Output of a DFT surrogate (not calculations).

We ran ML-r2SCAN+rVV10 shifted to the HSE06 gap on Ge9H14As4NiO4 (P-1, No. 2) and found that its Δn at 589 nm is 0.45. We ran ML-r2SCAN+rVV10 shifted to the HSE06 gap on CsMg2In2Cl7 (C2/m) and found that its Δn at 589 nm is 0.045. We ran ML-r2SCAN+rVV10 shifted to the HSE06 gap on LaCaAs2S6 (P21/c, No. 14) and found that its Δn at 589 nm is 0.206. When BiCaSe2Cl (P-1, No. 2) is calculated with ML-r2SCAN+rVV10 shifted to the HSE06 gap, the Δn at 589 nm is 0.76. We ran ML-r2SCAN shifted to the HSE06 gap on Na3Lu(BO3)2 (P-3m1) and found that its Δn at 589 nm is 0.042. When CeDyI6 (P-31m, No. 162) is calculated with ML-r2SCAN+rVV10 shifted to the HSE06 gap, the Δn at 589 nm is 0.093. When Sr3O9Se2 (P4122, No. 91) is calculated with ML-r2SCAN shifted to the HSE06 gap, the Δn at 589 nm is 0.0113. When C8H34Au4N4O18P6 (P-1, No. 2) is calculated with ML-r2SCAN+rVV10 shifted to the HSE06 gap, the Δn at 589 nm is 0.111. When Mn2ThBa2Sb4 (C2/m, No. 12) is calculated with ML-r2SCAN+rVV10 shifted to the HSE06 gap, the Δn at 589 nm is 0.49. We ran ML-r2SCAN shifted to the HSE06 gap on WAlO4 (P21/c, No. 14) and found that its Δn at 589 nm is 0.45. When TbK3Cl6 (P21/c, No. 14) is calculated with ML-r2SCAN shifted to the HSE06 gap, the Δn at 589 nm is 0.0059. We ran ML-r2SCAN shifted to the HSE06 gap on CsHSi2O5 (P1, No. 1) and found that its Δn at 589 nm is 0.0228. We ran ML-r2SCAN+rVV10 shifted to the HSE06 gap on HfPbF6 (P2/c, No. 13) and found that its Δn at 589 nm is 0.0239. We ran ML-r2SCAN+U shifted to the HSE06 gap on AuMnRbO4 (Imma, No. 74) and found that its Δn at 589 nm is 0.47. We ran ML-r2SCAN+rVV10 shifted to the HSE06 gap on C16H8O10Sb2 (I4122, No. 98) and found that its Δn at 589 nm is 0.154. We ran ML-r2SCAN+rVV10 shifted to the HSE06 gap on Tl2Rb4K3I3Cl6 (P-1, No. 2) and found that its Δn at 589 nm is 0.028. When Br20H14Cl2 (P-3m1, No. 164) is calculated with ML-r2SCAN+rVV10 shifted to the HSE06 gap, the Δn at 589 nm is 0.37. We ran ML-r2SCAN+U+rVV10 shifted to the HSE06 gap on Mo2S2Te3Se4Cl8 (Cc, No. 9) and found that its Δn at 589 nm is 0.53. When H23C24N4O8F (R3) is calculated with ML-r2SCAN+rVV10 shifted to the HSE06 gap, the Δn at 589 nm is 0.217. When NiPS3 (R-3, No. 148) is calculated with ML-r2SCAN+rVV10 shifted to the HSE06 gap, the Δn at 589 nm is 0.53. We ran ML-r2SCAN shifted to the HSE06 gap on PuCuO2 (P21/c, No. 14) and found that its Δn at 589 nm is 0.50. We ran ML-r2SCAN+rVV10 shifted to the HSE06 gap on Al2Ba6TeO12 (Fmmm, No. 69) and found that its Δn at 589 nm is 0.0226. We ran ML-r2SCAN+rVV10 shifted to the HSE06 gap on C10H17Cl4Bi3V (P-1, No. 2) and found that its Δn at 589 nm is 0.111. We ran ML-r2SCAN+U+rVV10 shifted to the HSE06 gap on Tl2Ca3Cl8 (C2/m) and found that its Δn at 589 nm is 0.0216. We ran ML-r2SCAN shifted to the HSE06 gap on Sn12YGe6N15 (P-1, No. 2) and found that its Δn at 589 nm is 0.29. When AlSrKF6 (Imma, No. 74) is calculated with ML-r2SCAN shifted to the HSE06 gap, the Δn at 589 nm is 0.0063. We ran ML-r2SCAN shifted to the HSE06 gap on Na2CaZrF8 (I-4) and found that its Δn at 589 nm is 0.0090. We ran ML-r2SCAN+rVV10 shifted to the HSE06 gap on As13H16ClZrO (P21, No. 4) and found that its Δn at 589 nm is 0.165. When C28H28Cl6Sc2Br4O2S2 (P-1, No. 2) is calculated with ML-r2SCAN+rVV10 shifted to the HSE06 gap, the Δn at 589 nm is 0.197. We ran ML-r2SCAN+U shifted to the HSE06 gap on W2V2Bi4O17 (P1, No. 1) and found that its Δn at 589 nm is 0.088. We ran ML-r2SCAN+rVV10 shifted to the HSE06 gap on InC3H7S2 (C2/m, No. 12) and found that its Δn at 589 nm is 0.155. When Mg2CsRbSb2 (P4mm, No. 99) is calculated with ML-r2SCAN+rVV10 shifted to the HSE06 gap, the Δn at 589 nm is 0.141.